Learned estimates of DFT results for materials that may not exist:

C17H16CaO2S2 (No. 4) was studied in ML-r2SCAN+rVV10, where its energy offset between the first and second valence bands equals 0.002 eV.
Ac2 O5 Ru1 (No. 87) was studied in ML-r²SCAN, where its m_e* (∥ ab) equals 9.7 m_0.
F10 O1 Re2 Tl3 (No. 139) was studied in ML-r2SCAN+rVV10 shifted to the HSE06 gap, where its direct-transition absorption onset at α = 10 × 10⁴ cm⁻¹ equals 3.36 eV.
Within ML-r²SCAN, C2 Sn1 Zn1 Zr4 (No. 187) is found to have a crystal density of 6.71 g/cm^3.
Bi1 Rb3 (No. 225) was studied in ML-r²SCAN, where its refraction index equals 2.75.
Within ML-r²SCAN, CuAl2O4 (copper aluminate) (No. 122) (evaluated at temperature T = 300 K) is found to have a median v_g of heat-carrying phonons of 3.62 km/s.
Within ML-r2SCAN+rVV10 shifted to the HSE06 gap, Ag1 Be1 F1 S1 (No. 166) is found to have a maximum theoretical PV efficiency for a 0.5-micrometer-thick absorber (direct absorption only) of 3.4 %.
B1 Ga4 N5 (No. 82) was studied in ML-r²SCAN, where its modulus of elasticity in tension equals 331 GPa.